Estimated by a model fitted to DFT

At the estimated HSE06 level, In on Zr's site next to S on O's site in monoclinic ZrO2 [P21/c] (remark: shallow levels aren't counted) shows a (5+/3+) charge transition level above the VBM of 1.11 eV.
According to ML-estimated HSE06, the silver–sodium complex ($\mathrm{Ag_{Zn}}$–$\mathrm{Na_{Zn}}$) in zinc blende ZnS [F$\bar{4}$3m, no. 216] has a pair binding energy for E$_{F}$ at the CBM (positive if bound) of -0.4 eV.
According to ML-predicted HSE06, migration of the rhenium interstitial in rhombohedral LiTaO$_{3}$ (+2 charge state) has a migration barrier of 2.31 eV.
At the ML-HSE06 level, the silicon–silicon complex ($\mathrm{Si_{i}}$–$\mathrm{Si_{i}}$) in c-Si shows a pair binding energy for neutral pair from neutral constituents (positive if bound) of 3.64 eV.
At the surrogate HSE06 level, the rhenium–tin complex ($\mathrm{Re_{Ga}}$–$\mathrm{Sn_{Ga}}$) in hexagonal GaN (remark: shallow levels aren't counted) shows a (+/0) charge transition level above the VBM of 2.6 eV.
At the ML-r2SCAN level, migration of the indium interstitial in 4H-SiC (neutral) shows a migration barrier of 1.92 eV.
At the ML-estimated HSE06 level, As on N's site next to interstitial N in wurtzite AlN [P63mc] (remark: shallow levels aren't counted) shows a (-/3-) charge transition level above the VBM of 4.95 eV.
According to ML-predicted HSE06, the lithium–nitrogen complex ($\mathrm{Li_{Al}}$–$\mathrm{N_{O}}$) in sapphire (Al$_{2}$O$_{3}$) (remark: shallow levels aren't counted) has a (2+/+) charge transition level below the CBM of 6.55 eV.
According to estimated HSE06, the silver–oxygen complex ($\mathrm{Ag_{Sc}}$–$\mathrm{O_{Sc}}$) in cubic Sc$_{2}$O$_{3}$ [Ia$\bar{3}$, no. 206] has a pair binding energy for neutral pair from neutral constituents (positive if bound) of 2.43 eV.
At the ML-estimated HSE06 level, migration of the chlorine interstitial in zinc blende InP (+3 charge state) shows a migration barrier of 1.66 eV.
At the ML-estimated HSE06 level, the germanium–potassium complex ($\mathrm{Ge_{Ga}}$–$\mathrm{K_{Ga}}$) in monoclinic Ga$_{2}$O$_{3}$ shows a pair binding energy for $\mathrm{Ge_{Ga}}^{+}$ + $\mathrm{K_{Ga}}^{-}$ → ($\mathrm{Ge_{Ga}}$-$\mathrm{K_{Ga}}$)$^{0}$ (positive if bound) of 0.67 eV.
At the ML-predicted HSE06 level, migration of the hafnium interstitial in zinc blende GaAs (neutral) shows a migration barrier of 1.77 eV.